Machine-learning estimates, not calculations

1. I-42d CuAlTe2(001) on C2/m BaBiO3(10-1): ML-r²SCAN+rVV10 work of interfacial separation 0.96 J m-2